Machine-learning estimates for possibly hypothetical materials (not calculations).

Fe(110)–single-layer arsenene interface by ML-r²SCAN+rVV10 with HSE06 band edges (remark: this method failed a lab check) → Schottky barrier height for electrons 0.79 eV
HgBI3Cl2 in P21/c by ML-DFT-HSE06 → predicted bandgap 2.98 eV